Values estimated by a neural network.

ordered Mg0.25Zn0.75Te0.9375Se0.0625(02-21) surface (R3m) | ML-r2SCAN | surface energy σ 0.41 J/m^2
a-Si–Hf–La–O–N (30 at.% Si, 6.2 at.% Hf, 5.4 at.% La, 14 at.% O and 44.4 at.% N) | ML-r2SCAN with HSE06's shift (remark: a learned potential made the glass; this method failed a lab check) | estimated E_g (Tauc) 3.93 eV
H in Cu at 500 K | ML-r2SCAN | grain boundary segregation free energy -0.22 eV
Fdd2 PdF4(100) on R-3m Bi2Se3(0001) | ML-r2SCAN+rVV10 with HSE06 band edges | valence band offset E_v(PdF4) − E_v(Bi2Se3) -2.10 eV